In place of calculations or measurements, all entries below give a machine-learned model's estimate of what the named method would yield. Some random noise has been added.

Entry for P substituting for Si at the ScPd3/Si(001) interface (remark: an idealized interface): ML-predicted r2SCAN interface segregation energy = -0.52 eV.
This section concerns Ti at an interstitial site at the boundary between Ge(110) and a film of TaRh3 (remark: an idealized interface), whose segregation energy (negative when the best interface site is more stable than a site inside the semiconductor) in ML-predicted r2SCAN is -3.25 eV.
In the ML-predicted r2SCAN description of substitutional Be on the Si site at an interface site in the NbSi2 (CrSi2 type)/SiGe(110) stack (remark: an idealized interface), the segregation energy (best interface site versus semiconductor bulk, negative values favour pile-up) is -1.3 eV.
The table lists the ML-predicted r2SCAN interfacial segregation energy (energy at the preferred interface site, taking the semiconductor interior as zero) for substitutional Se at the interface of Si(110) with an overlayer of YAu (remark: an idealized interface) as -2.2 eV.
[ML-predicted r2SCAN] The energy of segregation (dopant at the optimal interface site minus dopant in the semiconductor) for the Pd_i defect at the junction of Ru and Ge(001) (remark: an idealized interface) is about -2.12 eV.
Question: For a single Cu interstitial at the junction of Ni3Sn4 and Si(111) (remark: an idealized interface), what is the energy of segregation (dopant at the optimal interface site minus dopant in the semiconductor) in ML-predicted r2SCAN? Answer: -1.8 eV.
Checked the ML-predicted r2SCAN interfacial segregation energy for In (body-centred tetragonal) on Ge(111) with O at an interstitial site at the interface (remark: an idealized interface) and got about -1.05 eV.
As for an extra Fe atom between lattice sites at the interface of Li on SiGe(110) (remark: an idealized interface), the dopant segregation energy with ML-predicted r2SCAN comes out at -0.51 eV.
The ML-predicted r2SCAN functional places the dopant segregation energy for TiSi on Ge(110) with Sn on a host lattice site at the interface (remark: an idealized interface) at -0.3 eV.
For the interfacial dopant segregation energy for Te on a host lattice site at the ZrCr2/Si(001) interface (remark: an idealized interface), the ML-predicted r2SCAN value is about -1.27 eV.
For the Ti3Cu4 (relaxed from COD 1525233)/Ge(001) interface with Te on the Ge sublattice (remark: an idealized interface), the dopant segregation energy (best interface site relative to the semiconductor interior, negative if the interface is preferred) at the ML-predicted r2SCAN level of theory is about -2.4 eV.
We consider an extra S atom between lattice sites where amorphous Y0.6B0.4O1.5 meets Si(001) (remark: an idealized interface; a learned potential made the glass), for which the ML-predicted r2SCAN dopant segregation energy (best interface site relative to the semiconductor interior, negative if the interface is preferred) is -2.35 eV.
Property: interfacial segregation energy (energy at the preferred interface site, taking the semiconductor interior as zero); system: the Se-on-Si substitution where amorphous Sn0.6Zn0.4O1.6 meets Si(001) (remark: an idealized interface; a learned potential made the glass); ML-predicted r2SCAN value: about -1.80 eV.
As for BeAu on Si(001) with interstitial Fe at the interface (remark: an idealized interface), the dopant segregation energy (positive if the dopant prefers the semiconductor interior to every interface site) with ML-predicted r2SCAN comes out at -1.38 eV.
If you need the minimum segregation energy (interface minus semiconductor interior, at the most favourable site) for the Mg-on-Ge substitution at the Ge(111) face beneath a layer of Ni3Ge (remark: an idealized interface), ML-predicted r2SCAN gives -1.82 eV.
Note on a single Hf interstitial at the interface of Si(001) with an overlayer of BaSi (remark: an idealized interface): interface segregation energy (referenced to the dopant inside the semiconductor, negative if the best interface site attracts it) with ML-predicted r2SCAN is about -1.22 eV.
